{"formula": "IrS2", "sg": "Pnma", "case": "Sb on S's site", "xc": "ML-r2SCAN with HSE06 band edges", "remark": "further charges may be stable", "(0/1+) charge transition level above the VBM [eV]": 0.23}
{"formula": "tetragonal Sr2TeF2", "sg": "No. 139", "case": "point defect I(Te)", "xc": "ML-HSE", "remark": "further charges may be stable", "(0/1+) charge transition level above the VBM [eV]": 3.00}